Learned estimates of DFT results for known or invented materials (not simulated directly)

Rb3La2Bi3S9 (C2/m) was studied in ML-r2SCAN shifted to the HSE06 gap+SOC, where its threshold energy for direct absorption of 10 per micrometer equals 2.46 eV.

Within ML-r2SCAN+rVV10 shifted to the HSE06 gap, C<sub>12</sub>H<sub>2</sub>F<sub>8</sub>N<sub>2</sub> (P2<sub>1</sub>/c) is found to have a threshold energy for direct absorption of 10 per micrometer of 3.05 eV.